Values estimated by a neural network for possibly hypothetical materials (not first-principles results)

Compound & Space group & Functional & R(450 nm) [%] \\
\hline
MgCuIr$_{4}$Zn$_{2}$ & R$\bar{3}$m, no. 166 & ML-DFT (r2SCAN) & 52 \\
Sr$_{4}$Au & I$\bar{4}$2d, no. 122 & ML-DFT (r2SCAN) & 63 \\
Ni$_{4}$Si & P4/nbm, no. 125 & ML-DFT (r2SCAN) & 56 \\
Yb$_{2}$Y$_{3}$In$_{11}$Ir$_{2}$Au$_{2}$ & P$\bar{6}$2m, no. 189 & ML-DFT (r2SCAN) & 55 \\